Estimates, from a fitted model

Table. ML-estimated incompressibility [gigapascals].
Ir<sub>2</sub>Pd<sub>2</sub>BrF<sub>15</sub> | 20.2
SrSi<sub>0.22</sub>Ti<sub>1.78</sub>O<sub>5</sub> | 143
Er5.6Dy1.4Te | 48.6
Eu<sub>0.98</sub>Yb<sub>0.02</sub> | 11.2
BaBeSiO<sub>4</sub> | 101
SmSbO<sub>4</sub> | 157
Cs<sub>4</sub>SrNi<sub>3</sub>F<sub>12</sub> | 41.8
Ga<sub>4</sub>TiO<sub>8</sub> (C2/m, no. 12) | 162
Li4Ce3C4 | 68
CePtSb | 96
Ce<sub>3</sub>Nb<sub>3</sub>Fe<sub>4</sub>O<sub>16</sub> | 134
GeRh<sub>5</sub>Au<sub>2</sub> | 216
Co<sub>0.2</sub>Nd<sub>0.8</sub>S | 76
PbSiS3 | 31.1
EuCo0.4Ni1.6As2 | 65
Ba2Bi(CuO2)4 (Cmmm) | 99